Neural-network predictions (not calculations)

ML-r2SCAN+U and HSE06 gives Ni2VO3(PO4) (Cm, #8) a largest clamped film e31f of 0.95 C/m².